formula; space group; theory; remark; result
P63/mmc Ru(0001) on P42/mnm Ti2N(110); -; ML-r²SCAN+rVV10; this method failed a lab check; work of separation 4.74 J/m²
Cl11 Cs1 S2 Te2; Pc; ML-r2SCAN; -; hole mass 5.7 m_e